Rough figures, taken from calculations and perturbed at random

Task: estimate the approximate HSE06 hybrid DFT result for the (Ti$_{\mathrm{Hf}}$–O$_{\mathrm{i}}$) defect complex in hafnium oxide (space group Pca2$_{1}$, No. 29).
Answer: E$_{b}$ (Ti$_{\mathrm{Hf}}$′′ + O$_{\mathrm{i}}$′′ ⇌ (Ti$_{\mathrm{Hf}}$-O$_{\mathrm{i}}$)′′′′, energy released on pairing) -0.36 eV